Properties predicted by machine learning for real and hypothetical materials.

the ScPd/β-Ga2O3(001) interface was studied in ML-r2SCAN, where its interface energy per unit area equals -3.30 J/m².
the Pd3B/AlN(000-1) interface was studied in ML-r2SCAN, where its interface energy per unit area equals 1.85 J/m².
the IrGa/Ga2AsP(001) interface was studied in ML-r2SCAN, where its interface energy per unit area equals 0.78 J/m².
the AuSn/ZnTe(001) interface was studied in ML-r2SCAN, where its interface energy per unit area equals 0.59 J/m².
Within ML-r2SCAN, the SrVO3/Ge(110) interface is found to have an interface energy per unit area of -0.07 J/m².
Within ML-r2SCAN, the ScGe/CdZnTe2(001) interface is found to have an interface energy per unit area of -0.07 J/m².
the Ti3Pt/ZnSe(001) interface was studied in ML-r2SCAN, where its interface energy per unit area equals 0.10 J/m².
Within ML-r2SCAN, the Ti2Cu3/AlGaN2(000-1) interface is found to have an interface energy per unit area of -0.37 J/m².
the Mo/CdSe(000-1) interface was studied in ML-r2SCAN, where its interface energy per unit area equals 1.15 J/m².
the Sb/F-terminated diamond(110) interface was studied in ML-r2SCAN, where its interface energy per unit area equals -4.09 J/m².
the HfSi2/Ga2AsSb(110) interface was studied in ML-r2SCAN, where its interface energy per unit area equals 0.69 J/m².
the CoSi2/ZnSe(110) interface was studied in ML-r2SCAN, where its interface energy per unit area equals 1.72 J/m².
Within ML-r2SCAN, the PdSn4/CdZnTe2(001) interface is found to have an interface energy per unit area of 0.47 J/m².
Within ML-r2SCAN, the OsO2/α-Ga2O3(0001) interface is found to have an interface energy per unit area of 0.84 J/m².
Within ML-r2SCAN, the ScIr/AlP(001) interface is found to have an interface energy per unit area of 0.69 J/m².
La4Rh3 on InGaAs2(001) was studied in ML-r2SCAN, where its interface energy per unit area equals -1.38 J/m².